Machine-learning estimates, not calculations

| Compound | Case | Method | Result |
|---|---|---|---|
| hexagonal GeO2 | Ba on Ge's site next to Ga on Ge's site | ML-predicted HSE06 | binding energy of the complex formed via Ba_Ge(0) + Ga_Ge(0) → Ba_Ge–Ga_Ge(0) 1.76 eV |
| m-ZrO2 | interstitial Cu atom in the first coordination shell of C on the O sublattice | surrogate HSE06 | fixed-charge binding energy for C_O(-2) + Cu_i(+1) → C_O–Cu_i(-1) 1.57 eV |